Rough figures, taken from calculations and perturbed at random

formula & symmetry & system & functional & remark & result \\
\hline
β-Ga2O3 & - & Li on the Ga site beside Ca in place of one Ga atom & approximate HSE06 & - & E(-1/-2) − E_VBM 1.93 eV \\
4H-SiC & - & vacancy left by a missing C atom in the first coordination shell of a single Cl atom replacing C & approximate HSE06 & Cl_C–v_C(+1) has rearranged away from the named sites & (+2/+1) level measured from the valence band maximum 1.6 eV \\
wurtzite AlN & P63mc & Y occupying one Al site and the Al vacancy on neighbouring sites & approximate HSE06 & Y_Al–v_Al(+1) can rearrange into a lower defect; Y_Al–v_Al can rearrange into a lower defect; the host may rearrange around Y_Al–v_Al(+1) & +1/0 ionization level above the VBM 1.38 eV \\
HfZrO4 & Pc & La in place of one Zr atom next to Sr on the Hf site, an ordered alloy & approximate HSE06 & the host may rearrange around La_Zr–Sr_Hf(+2); the host may rearrange around La_Zr–Sr_Hf(+1) & +2/+1 thermodynamic level (from VBM) -0.01 eV \\
ferroelectric orthorhombic HfO2 & - & C_O substitution paired with Sr on the Hf site & approximate HSE06 & - & location of ε(+1/0) above the valence band edge 3.51 eV \\
silicon & - & 1NN complex of a single Ni interstitial with one Ga atom in place of a host Si atom & approximate HSE06 & - & E(0/-1) − E_VBM 0.59 eV \\
α-Al2O3 & - & Mg_Al-Mg_Al complex & approximate HSE06 & - & thermodynamic charge transition level (-1/-2) from the valence band 1.33 eV \\
bixbyite Y2O3 & - & Al_Y substitutional defect with Hf on the Y sublattice as its nearest neighbour & approximate HSE06 & - & transition level above valence band (+2/+1) 0.74 eV \\
wurtzite GaN & P63mc & nearest-neighbour pair of one Li atom in an interstitial position and the Li-on-Ga substitution & approximate HSE06 & - & ε(+1/0) referenced to the valence band edge 0.85 eV \\